Machine-learning estimates, not calculations

{"compound": "monoclinic HfO2", "system": "C_Hf substitution next to Ca at a Hf site", "method": "ML-estimated HSE06", "remark": "shallow levels aren't counted", "transition level above valence band (-4/-6) [eV]": 5.5}